Estimated by a model fitted to DFT

ML-r²SCAN+rVV10 gives a hexagonal NdGa2(10-11)/CsCl-type PrCd(100) stack a work of separation of 2.29 J/m².
ML-r²SCAN+rVV10 gives P42/mnm RuO2(110) on R-3m KLaS2(0001) (remark: this method failed a lab check: work of separation) a work of separation of 0.53 J/m².
ML-r²SCAN+rVV10 gives a cubic MgAu(110)/cubic RbHgF3(100) stack (remark: this method failed a lab check: work of separation) a work of separation of 3.31 J/m².
ML-r²SCAN+rVV10 predicts that a cubic NiMnSb(110)/orthorhombic LaScO3(100) stack (remark: this method failed a lab check: work of separation) has a work of separation of 1.91 J/m².
ML-r²SCAN+rVV10 gives a tetragonal Nb3B2(110)/hexagonal InGaO3(0001) stack (remark: this method failed a lab check: work of separation) a work of separation of 3.3 J/m².
ML-r²SCAN+rVV10 predicts that a film of Ta(110) on TaN(11−20) (ε-TaN structure) (remark: this method has passed no lab check, and failed one on pairs that react) has a work of separation of 4.21 J/m².
ML-r²SCAN+rVV10 gives a cubic Nb3Al2C(100)/rock-salt TbTe(100) stack a work of separation of 1.74 J/m².
ML-r²SCAN+rVV10 gives Cmcm NbB(111) on R3m MoS2(0001) (remark: this method failed a lab check: work of separation) a work of separation of 1.05 J/m².
ML-r²SCAN+rVV10 predicts that a film of CuPd(110) on RhSi(110) (FeSi structure) (remark: this method has passed no lab check, and failed one on pairs that react) has a work of separation of 3.38 J/m².
ML-r²SCAN+rVV10 predicts that Fm-3m Rh(100) on R32 Ni3Se2(10-11) has a work of separation of 2.85 J/m².
ML-r²SCAN+rVV10 gives an orthorhombic Ba2ZnBi2(110)/tetragonal Ba2ZnN2(110) stack a work of separation of 0.63 J/m².
ML-r²SCAN+rVV10 gives a cubic Nb3Pt(110)/fcc Cu(110) stack a work of separation of 4.44 J/m².
ML-r²SCAN+rVV10 predicts that a cubic LuS(100)/orthorhombic PdSi(101) stack has a work of separation of 1.89 J/m².
ML-r²SCAN+rVV10 gives an InSe(0001) [P-6m2]/anti-Ruddlesden–Popper Ca4Bi2O(001) stack a work of separation of 0.38 J/m².
ML-r²SCAN+rVV10 predicts that a film of Re(0001) on ZrO2(001) (baddeleyite structure) (remark: this method failed a lab check: a work of adhesion's change between two substrates) has a work of separation of 1.68 J/m².
ML-r²SCAN+rVV10 gives Fm-3m CaS(100) on P-3m1 SnSe2(0001) a work of separation of 0.34 J/m².
ML-r²SCAN+rVV10 predicts that a tetragonal CuAu(101)/tetragonal TaAs(001) stack has a work of separation of 3.73 J/m².
ML-r²SCAN+rVV10 predicts that P4/mmm TaRu(101) on Cmcm TiSi2(021) has a work of separation of 3.86 J/m².
ML-r²SCAN+rVV10 predicts that Pnma PdSi(011) on Fm-3m VN(100) has a work of separation of 1.69 J/m².
ML-r²SCAN+rVV10 predicts that Fm-3m Co2MnSi(111) on Pm-3m LuPd(100) has a work of separation of 4.01 J/m².
ML-r²SCAN+rVV10 predicts that Fm-3m K2SnCl6(110) on F-43m TiCoSb(110) has a work of separation of 1.5 J/m².
ML-r²SCAN+rVV10 gives Pnma SrRuO3(100) on I-42d CuGaSe2(110) (remark: this method failed a lab check: work of separation) a work of separation of 1.37 J/m².
ML-r²SCAN+rVV10 gives P6/mmm NbAu2(10-10) on Pm-3m ScPt3(100) a work of separation of 5.5 J/m².
ML-r²SCAN+rVV10 gives a rhombohedral RbHoSe2(10-14)/α-BiNbO4(010) stack a work of separation of 0.53 J/m².
ML-r²SCAN+rVV10 gives a hexagonal PdTe(10-11)/hexagonal ScTe(10-10) stack a work of separation of 0.91 J/m².
ML-r²SCAN+rVV10 gives a cubic ScSb(100)/α-Ge3N4(10-10) stack (remark: this method failed a lab check: work of separation) a work of separation of 2.14 J/m².
ML-r²SCAN+rVV10 gives a P-AuBr(001)/1:2 ordered perovskite Ba3MgNb2O9(01-11) stack a work of separation of 0.45 J/m².
ML-r²SCAN+rVV10 gives an orthorhombic Cu3Ge(001)/orthorhombic RuB2(110) stack a work of separation of 2.85 J/m².
ML-r²SCAN+rVV10 predicts that Fm-3m Pd(110) on Ibam Ba2ZnAs2(110) (remark: this method failed a lab check: work of separation) has a work of separation of 2.24 J/m².
ML-r²SCAN+rVV10 predicts that a hcp Os(0001)/hexagonal Zr5Al3C(0001) stack has a work of separation of 4.84 J/m².
ML-r²SCAN+rVV10 predicts that a hexagonal Hf(10-11)/pyrite-type CuS2(110) stack has a work of separation of 5.35 J/m².
ML-r²SCAN+rVV10 gives a rhombohedral KSmS2(10-14)/cubic ZnGa2O4(100) stack a work of separation of 1.28 J/m².